Machine-learning estimates, not calculations

{"formula": "wurtzite GaN", "sg": "P63mc", "case": "substitutional Mn on the Ga site and a single Mn atom replacing Ga on neighbouring sites", "xc": "ML-estimated HSE06", "binding energy when E_F lies at mid-gap [eV]": 0.56}
{"formula": "3C-SiC", "case": "Bi_C bound to a nearest-neighbour C vacancy with charge +1", "xc": "estimated r2SCAN", "migration barrier [eV]": 6.4}
{"formula": "rhombohedral YOF", "case": "Fe on interstitial sites carrying total charge 0", "xc": "surrogate HSE06", "migration barrier [eV]": 1.85}
{"formula": "Si-I", "case": "extra Si atom between lattice sites and the C_Si substitutional defect on neighbouring sites", "xc": "estimated HSE06", "Fermi-level-dependent binding energy at the valence band's top [eV]": 0.77}
{"formula": "cubic GaAs", "case": "B on the Ga sublattice adjacent to a single Ag atom replacing Ga", "xc": "ML-estimated HSE06", "remark": "shallow levels aren't counted", "transition level above valence band (-1/-2) [eV]": 0.62}
{"formula": "bulk hexagonal BN", "case": "Cl-on-N substitution adjacent to substitutional Sc on the B site", "xc": "ML-HSE06", "binding energy of the complex formed via Cl_N(0) + Sc_B(-1) → Cl_N–Sc_B(-1) [eV]": 1.89}
{"formula": "quartz (SiO2)", "sg": "P3221", "case": "1NN complex of substitutional Zr on the Si site with the Sc_Si substitutional defect", "xc": "ML-estimated HSE06", "remark": "shallow levels aren't counted", "+1/0 charge-state transition energy above the VBM [eV]": 0.64}
{"formula": "zinc-blende GaSb", "sg": "F-43m", "case": "La on Ga's site next to Te on Sb's site", "xc": "ML-predicted HSE06", "complex binding energy for total charge +1 [eV]": 0.22}
{"formula": "HfO2", "sg": "Pca21", "case": "As at an O site next to Lu replacing a Hf atom", "xc": "surrogate HSE06", "remark": "shallow levels aren't counted", "E(+6/+4) − E_VBM [eV]": 1.16}
{"formula": "Si3N4", "sg": "P63/m", "case": "mobile interstitial He in the +2 charge state, β-phase", "xc": "ML-estimated HSE06", "hopping barrier for long-range diffusion [eV]": 0.37}
{"formula": "AlAs", "sg": "F-43m", "case": "Ga migration by the interstitial mechanism, zinc-blende, charge +3", "xc": "estimated r2SCAN", "rate-limiting migration barrier [eV]": 1.22}
{"formula": "bixbyite Y2O3", "case": "Pd atom at an interstitial site in the +4 charge state", "xc": "ML-r2SCAN", "migration enthalpy [eV]": 1.95}
{"formula": "wurtzite BeO", "sg": "P63mc", "case": "one Na atom in place of a host Be atom as a nearest neighbour of the Ni_i defect", "xc": "surrogate HSE06", "remark": "shallow levels aren't counted", "transition level above valence band (-1/-3) [eV]": 8.98}
{"formula": "β-Ga2O3", "case": "K on the Ga site paired with a Fe atom at an interstitial site", "xc": "ML-predicted HSE06", "remark": "shallow levels aren't counted", "ε(0/-1) referenced to the valence band edge [eV]": 3.09}
{"formula": "CuAu-I ordered InGaAs2", "sg": "P-4m2", "case": "nearest-neighbour configuration of substitutional Fe on the Ga site and substitutional Na on the Ga site, an ordered alloy", "xc": "ML-estimated HSE06", "complex binding energy, Fe_Ga(0) + Na_Ga(0) → Fe_Ga–Na_Ga(0) [eV]": 0.28}
{"formula": "MgO", "sg": "Fm-3m", "case": "Sn substituting for Mg as a nearest neighbour of substitutional Sc on the Mg site", "xc": "ML-HSE06", "binding energy (positive if they attract) (Sc_Mg(0) + Sn_Mg(0) → Sc_Mg–Sn_Mg(0)) [eV]": 0.58}
{"formula": "bixbyite Sc2O3", "case": "nearest-neighbour pair of Re on the Sc sublattice and As occupying one Sc site", "xc": "estimated HSE06", "binding energy (positive if they attract) (As_Sc(0) + Re_Sc(+1) → As_Sc–Re_Sc(+1)) [eV]": 0.65}
{"formula": "α-Al2O3", "case": "complex of Ga on the O site and a Ti atom occupying an Al site", "xc": "surrogate HSE06", "binding energy (positive if they attract) (between neutral defects) [eV]": 1.87}
{"formula": "wurtzite AlN", "case": "Ni_i defect directly beside Cl substituting for N", "xc": "ML-predicted HSE06", "binding energy (positive if they attract) (Cl_N(+1) + Ni_i(0) → Cl_N–Ni_i(+1)) [eV]": 0.94}
{"formula": "Cu2O", "sg": "Pn-3m", "case": "nearest-neighbor pair of a Na_Cu substitution and an aluminum atom occupying a copper site", "xc": "estimated HSE06", "binding energy of the neutral pair [eV]": 0.09}
{"formula": "bixbyite In2O3", "sg": "Ia-3", "case": "Mg_In-Sr_In complex", "xc": "estimated HSE06", "fixed-charge binding energy (q = +1) [eV]": 1.23}
{"formula": "Hf0.5Zr0.5O2 in hafnia's polar orthorhombic form, with Hf and Zr in alternate (001) planes", "case": "As_O-Y_Zr complex", "xc": "ML-predicted HSE06", "remark": "shallow levels aren't counted", "energy of the +2/0 transition above the valence band top [eV]": 2.36}
{"formula": "germanium", "case": "complex of the Co interstitial and one Te atom in place of a host Ge atom at nearest-neighbour separation", "xc": "ML-predicted HSE06", "binding energy when E_F lies at the valence band's top [eV]": -0.67}
{"formula": "rhombohedral LaAlO3", "sg": "R-3c", "case": "N_O substitutional defect next to Ge substituting for Al", "xc": "ML-predicted HSE06", "remark": "shallow levels aren't counted", "+2/+1 level relative to the VBM [eV]": 1.09}